Surrogate-model predictions

With ML-r²SCAN+rVV10, we obtain for the NbIr(101)/Ta₅Si₃(101) interface a work of separation of 4.75 J/m².